Crystal & Functional & Remark & n-type SBH [eV] \\
\hline
ScPt$_3$/ZnSe(001) contact & ML-r²SCAN with HSE06 band edges & this method failed a lab check & 0.99 \\
EuSi$_2$/AlGaN$_2$(0001) contact & ML-r²SCAN with HSE06 band edges & this method failed a lab check & 0.89 \\
TiC/O-terminated diamond(100) contact & ML-r²SCAN with HSE06 band edges & this method failed a lab check & 3.50 \\
PtGa$_2$/c-BN(110) contact & ML-r²SCAN with HSE06 band edges & this method failed a lab check & 2.45 \\
VGe2 on AlGaN2(000-1) & ML-r²SCAN with HSE06 band edges & this method failed a lab check & 1.69 \\
Sc$_5$Si$_3$/β-Ga$_2$O$_3$(001) contact & ML-r²SCAN with HSE06 band edges & this method failed a lab check & -0.11 \\
Pd$_3$Sn/InGaAs$_2$(110) contact & ML-r²SCAN with HSE06 band edges & this method failed a lab check & 0.00 \\
Sc$_2$Pt/Si(100) contact & ML-r²SCAN with HSE06 band edges & this method failed a lab check & 0.15 \\
Ti5Ge3 on 4H-SiC(0001) & ML-r²SCAN with HSE06 band edges & this method failed a lab check & 0.93 \\
Rh$_2$Sn/F-terminated diamond(100) contact & ML-r²SCAN with HSE06 band edges & this method failed a lab check & 1.50 \\
Rh$_2$P/6H-SiC(0001) contact & ML-r²SCAN with HSE06 band edges & this method failed a lab check & 1.11 \\
ZrCr$_2$/Ge(100) contact & ML-r²SCAN with HSE06 band edges & this method failed a lab check & 0.45 \\